Machine-learning estimates, not calculations

{"compound": "rhombohedral LaAlO3", "system": "(Cl_i–Ag_Al) defect complex", "method": "estimated HSE06", "remark": "shallow levels aren't counted", "transition level above valence band (+2/+1) [eV]": 0.26}
{"compound": "cuprite (Cu2O)", "system": "(Co_i–Cl_O) defect complex", "method": "surrogate HSE06", "binding energy (positive if they attract) (Fermi level at the conduction band's bottom) [eV]": 0.14}
{"compound": "W", "space_group": "Im-3m", "system": "Br migration by the vacancy mechanism, bcc, on W's site, paired with a vacancy of W", "method": "ML-r2SCAN", "migration barrier [eV]": 1.99}
{"compound": "diamond cubic Si", "system": "(Ga_Si–B_Si) defect complex", "method": "ML-HSE06", "remark": "shallow levels aren't counted", "transition level below conduction band (-1/-2) [eV]": 0.7}